Rough figures, taken from calculations and perturbed at random

{"compound": "monoclinic HfO2", "system": "interstitial H atom in the first coordination shell of the S_O substitutional defect", "method": "approximate HSE06", "remark": "a level of S_O–H_i may be missing", "binding energy in the neutral charge state [eV]": 0.45}